Crystal  Symmetry  Functional  ρλ along the most favorable axis [×10⁻¹⁶ Ω m²]
Cu3Cr8SnSe16  R3m  ML-r2SCAN meta-GGA  65.5
Sr2HgAuS6  I4/m  ML-r2SCAN+U  30.3
Cu9(PO4)8  P-1  ML-r2SCAN meta-GGA  121
La2PtIn8  P4/mmm  ML-r2SCAN meta-GGA  15.0
Ti6Bi2Sb  P-62m  ML-r2SCAN meta-GGA  25.0
SrPd2Pt3  P6/mmm  ML-r2SCAN meta-GGA  10.0
Pd3LaNb2  P4/mmm  ML-r2SCAN meta-GGA  8.0
Ba2Au3Ga4Os  P-4m2  ML-r2SCAN meta-GGA  14.1
In3SiBi  P41212  ML-r2SCAN meta-GGA  28.1
Ba2Pd4AgZr3  P-4m2  ML-r2SCAN+rVV10  15.6
Nb2B3Ir  P63/mmc  ML-r2SCAN meta-GGA  12.3
LiCu3F6  Cmmm  ML-r2SCAN+U  43.4
Hf2Pt4Zn3  C2/m  ML-r2SCAN meta-GGA  14.2
Sr2MgAl4Zn3  P-4m2  ML-r2SCAN meta-GGA  13.0
Na9Yb5Rh6F35  P1  ML-r2SCAN meta-GGA  122
Ti3Tc2Sn  P4/mmm  ML-r2SCAN meta-GGA  17.6
Ca8Sb5Te  I-4  ML-r2SCAN+rVV10  48.2
V2RhAg  Amm2  ML-r2SCAN meta-GGA  13.0
Cu6GaGe  Pmm2  ML-r2SCAN meta-GGA  7.8
WNi5Ir6  Immm  ML-r2SCAN meta-GGA  8.2
HfNbSnC  P-3m1  ML-r2SCAN meta-GGA  11.2
Al2Ag10Pt9Au3  P1  ML-r2SCAN meta-GGA  12.9
Sr3PtMg  P21/c  ML-r2SCAN meta-GGA  30.0
Y6Zn6Co3IrRh2N6  P-4m2  ML-r2SCAN meta-GGA  25.0
Ru3GaSn5  C2/m  ML-r2SCAN meta-GGA  26.9
RhP2O7  P21/m  ML-r2SCAN+U  61.4
ZrUS4  I41/amd  ML-r2SCAN meta-GGA  159
Eu7Pd5  C2/m  ML-r2SCAN meta-GGA  29.6
ScHfSiGe3  Amm2  ML-r2SCAN meta-GGA  14.0
CaY2Cu4Zr2  I41/amd  ML-r2SCAN meta-GGA  16.6
Sc5Si4Sn6Ru5  P-3m1  ML-r2SCAN meta-GGA  21.6
Sr3Ca9Zn2Ru  P31m  ML-r2SCAN meta-GGA  37.6